Rough figures, taken from calculations and perturbed at random.

If approximate r²SCAN is used for a crystalline TaAlC₂ gate electrode on a-ZrO₂ (remark: a learned potential made the glass), the resulting unrelaxed work of separation is about 2.53 J/m2.
For the unrelaxed work of separation of crystalline Pd3Pt on amorphous Al2O3 with 7 O/nm² between them (remark: a learned potential made the glass), approximate r²SCAN yields 1.87 J/m2.
The approximate r2SCAN+rVV10 result for the unrelaxed work of separation W_sep of Ti₂CCl₂/single-layer α-In₂Se₃ (tetrahedral In down) is about 0.6 J/m2.
For a crystalline Hf₃WC₄ gate electrode on a-Al₂O₃, with 2 O/nm² at the interface (remark: a learned potential made the glass), approximate r²SCAN gives the unrelaxed work of separation as about 3.03 J/m2.
